Estimates, from a fitted model

For each compound: ML-estimated average atomic volume [Å^3]; ML-estimated enthalpy of formation [eV atom⁻¹]; ML-estimated microhardness [HV]; ML-estimated thermal conductivity k [W/mK]; ML-estimated Debye temperature [K]
Ce21Ni8Sn7C12, 21.2 -0.62 490 1.8 250
LiWTiO7 (P21/c), 11.98 -2.4 535 2.5 410
Sr8Al0.05In3.95Cu3N5, 22.4 -0.60 310 6.3 260
Cs2Ca2Be3H12, 13.71 -0.38 310 2.7 370
MgAg4P6H12, 13.56 -0.05 190 1.0 260
F8PtC4S2Cl2, 16.57 -1.1 140 1.3 170
Cu1.92O0.99N0.045S0.045, 13.03 -0.55 220 2.8 200
Sb0.94P0.06, 29.7 -0.01 90 10 210
Ba2ScIrO6, 13.59 -2.7 1200 4.1 440
BaNd2MnO5, 15.20 -3.2 616 2.0 350
Ag3Ir5, 15.04 0.24 250 50 300
KMn7FeSe2Cl9O8, 19.09 -1.6 230 1.5 260
PdP, 15.45 -0.49 627 18 300
Ba3Be2Si3H2O12, 12.38 -3.0 636 1.9 430
FeH6C2O6, 9.92 -1.0 200 2.0 360
CdH16Sb8S14C4N2, 17.88 -0.13 120 1.1 180